Learned estimates of DFT results for materials that may not exist (not first-principles results).

1. PaNi2YO6 [#14]: ML-r2SCAN+U enthalpy of formation -2.8 eV atom⁻¹
2. ordered Mg1.5Hg0.5Au [#123]: ML-r²SCAN enthalpy of formation -0.5 eV atom⁻¹